Sb(0001) coating on Ti-terminated Ti2AlN(0001); ML-r2SCAN+rVV10 (remark: this method failed a lab check); ideal work of separation 2.2 J/m²
KPaAlTlH2O6 in P-1; ML-HSE06; estimated energy gap 4.4 eV